This document contains no calculations or measurements, only machine-learned estimates of what each named method would give. Some random noise has been added.

For the Ru–Re complex (Ru_Ge–Re_Ge) in diamond-cubic Ge (Fd3̄m, No. 227), we find the ML-estimated HSE06 binding energy Eb for neutral pair from neutral constituents (energy cost of separating the pair) to be 1.0 eV.
Q: What is the ML-estimated HSE06 attachment energy (one extra neutral interstitial joining a neutral cluster, positive if bound) for one vanadium atom in an interstitial position held at a vacant site bordered by two Al in substitutional positions in α-germanium? A: 2.7 eV.
With exchange and correlation described by ML-estimated HSE06, the binding energy (neutral pair from neutral constituents, isolated defects minus complex) for a nearest-neighbor Be_Si–In_Si pair in beta-Si3N4 is 0.3 eV.
The predicted relaxed film-substrate work of separation for an overlayer of Cu(001) on SnO<sub>2</sub>(110) with a sheet density of 5.8e14 F atoms per cm² at the buried interface (remark: this method failed a lab check: a work of adhesion's change between two substrates), using ML-estimated r2SCAN+rVV10, is 1.8 J m⁻².
According to ML-estimated r2SCAN, the interfacial work of separation for Al(111) on β-silicon nitride-structured Si<sub>3</sub>N<sub>4</sub>(10-10) with 6.8 atoms/nm² of Mn between them (remark: not checked against measurements) equals 2.3 J m⁻².
Question: For F at an interstitial site at the interface that Si(110) forms with V<sub>3</sub>Si (remark: an idealized interface), what is the interfacial segregation energy (energy at the preferred interface site, taking the semiconductor interior as zero) in ML-estimated r2SCAN? Answer: about -0.9 eV.
The ML-estimated r2SCAN+rVV10 value of the relaxed separation energy per unit area for the interface between Cd(0001) and NiGe(111) containing 7.4 C atoms per square nanometre (remark: this method has passed no lab check, and failed one on pairs that react) is 0.5 J m⁻².
ML-estimated r2SCAN work of separation (relaxed separated slabs minus the joined interface, per unit area, with the impurity on its preferred side) for Pb(001) on TaSi<sub>2</sub>(11-21) with O at 2.6 atoms per nm² where the two meet (remark: not checked against measurements): about 0.7 J m⁻².
For reference, the ML-estimated r2SCAN segregation energy per dopant atom for an extra vanadium atom between lattice sites placed at the HfGe<sub>2</sub> (C49)-on-Ge(001) interface (remark: an idealized interface) is -2.5 eV.
